{"formula": "CuLiO", "sg": "I4/mmm, No. 139", "case": "Si_{Cu}", "xc": "ML-r2SCAN with HSE06 band edges", "remark": "further charges may be stable", "donor level (1+/0) above Ev [eV]": 1.53}
{"formula": "ZnCdS2", "sg": "P-4m2, No. 115", "case": "Zr_{Cd}", "xc": "ML-r2SCAN+rVV10 with HSE06 band edges", "remark": "further charges may be stable", "donor level (1+/0) above Ev [eV]": 2.34}
{"formula": "CaAu2O4", "sg": "I41/a", "case": "La on Ca's site", "xc": "ML-HSE06 hybrid DFT", "remark": "further charges may be stable", "donor level (1+/0) above Ev [eV]": 2.91}
{"formula": "InZnPTe", "sg": "R3m, No. 160", "case": "P_{In}", "xc": "ML-HSE06 hybrid DFT", "remark": "further charges may be stable", "donor level (1+/0) above Ev [eV]": 0.85}
{"formula": "NpNd6O12", "sg": "R-3, No. 148", "case": "H_{i}", "xc": "ML-HSE06 hybrid DFT", "remark": "further charges may be stable; 4f levels left out", "donor level (1+/0) above Ev [eV]": 2.66}
{"formula": "LiNaH2Se2O8", "sg": "Cmmm, No. 65", "case": "Cr_{H}", "xc": "ML-HSE06 hybrid DFT", "remark": "further charges may be stable", "donor level (1+/0) above Ev [eV]": 3.27}
{"formula": "Mn4MgSe5", "sg": "R3m, No. 160", "case": "Se_{Mn}", "xc": "ML-r2SCAN+rVV10 with HSE06 band edges", "remark": "further charges may be stable", "donor level (1+/0) above Ev [eV]": 0.60}
{"formula": "ThMgO3", "sg": "Pnma, No. 62", "case": "N_{O}", "xc": "ML-r2SCAN with HSE06 band edges", "remark": "further charges may be stable", "donor level (1+/0) above Ev [eV]": 1.63}